Estimates from a network trained on simulations for possibly hypothetical materials (not first-principles results):

Calculations on glassy SiLaCaOxNy (Si:La:Ca = 58:25:17, O:N = 67:33) with ML-r2SCAN+rVV10 (remark: a learned potential made the glass) yield a dens. of 3.93 g/cc. Calculations on amorphous S-Te-Ge-Sb (22 at.% Te, 12 at.% Ge and 5 at.% Sb, balance S) with ML-r2SCAN+rVV10 (remark: a learned potential made the glass) yield a dens. of 3.55 g/cc. With ML-r2SCAN+rVV10, we obtain for glassy Ta0.43Si0.33In0.24O2.095 (remark: a learned potential made the glass) a dens. of 5.77 g/cc. With ML-r2SCAN+rVV10, we obtain for glassy Sc0.43Sr0.39B0.18O1.305 (remark: a learned potential made the glass) a dens. of 3.89 g/cc. Calculations on amorphous Hf91Ir9 oxynitride with 50% N with ML-r2SCAN+rVV10 (remark: a learned potential made the glass) yield a dens. of 10.17 g/cc. With ML-r2SCAN+rVV10, we obtain for glassy Al0.83Si0.11Ti0.06O1.585 (remark: a learned potential made the glass) a dens. of 3.14 g/cc. With ML-r2SCAN, we obtain for amorphous Co83B10Hf7 (remark: a learned potential made the glass) a dens. of 9.44 g/cc. Calculations on amorphous Ti42Al33La25 oxide with ML-r2SCAN+rVV10 (remark: a learned potential made the glass) yield a dens. of 4.45 g/cc. With ML-r2SCAN+rVV10, we obtain for glassy Ga0.3As0.38Se0.32 (remark: a learned potential made the glass) a dens. of 4.86 g/cc. Calculations on amorphous Ti13Se43S44 with ML-r2SCAN+rVV10 (remark: a learned potential made the glass) yield a dens. of 3.31 g/cc. Calculations on glassy In0.43Ge0.08S0.49 with ML-r2SCAN+rVV10 (remark: a learned potential made the glass) yield a dens. of 4.96 g/cc. Calculations on amorphous P59Si41 oxide with ML-r2SCAN+rVV10 (remark: a learned potential made the glass) yield a dens. of 2.43 g/cc. With ML-r2SCAN+rVV10, we obtain for amorphous B53Al47 oxynitride with 23% N (remark: a learned potential made the glass) a dens. of 2.55 g/cc. Calculations on glassy W0.39Bi0.31La0.16Ti0.14O2.155 with ML-r2SCAN+rVV10 (remark: a learned potential made the glass) yield a dens. of 6.73 g/cc. Calculations on glassy Zn0.5Ge0.23Al0.16Si0.11O1.42 with ML-r2SCAN+rVV10 (remark: a learned potential made the glass) yield a dens. of 4.43 g/cc. Calculations on amorphous Fe65P30W5 with ML-r2SCAN (remark: a learned potential made the glass) yield a dens. of 7.58 g/cc. Calculations on glassy Nb0.94W0.06O2.53 with ML-r2SCAN+rVV10 (remark: a learned potential made the glass) yield a dens. of 4.13 g/cc. With ML-r2SCAN+rVV10, we obtain for amorphous Ta40Sr36Mo24 oxide (remark: a learned potential made the glass) a dens. of 6.06 g/cc. With ML-r2SCAN+rVV10, we obtain for glassy La0.39Y0.37Hf0.24O1.62 (remark: a learned potential made the glass) a dens. of 6.58 g/cc. With ML-r2SCAN+rVV10, we obtain for glassy Ga0.39Ti0.27Ge0.26La0.08O1.765 (remark: a learned potential made the glass) a dens. of 4.65 g/cc. With ML-r2SCAN+rVV10, we obtain for glassy Y0.43Zr0.41Ti0.16O1.785 (remark: a learned potential made the glass) a dens. of 5.15 g/cc. Calculations on glassy Nb0.23Mg0.14Ge0.46Te0.17 with ML-r2SCAN+rVV10 (remark: a learned potential made the glass) yield a dens. of 5.72 g/cc. Calculations on a-Ti0.64W0.36 with ML-r2SCAN (remark: a learned potential made the glass) yield a dens. of 9.59 g/cc. With ML-r2SCAN+rVV10, we obtain for amorphous Sb31Te50Se19 (remark: a learned potential made the glass) a dens. of 5.70 g/cc.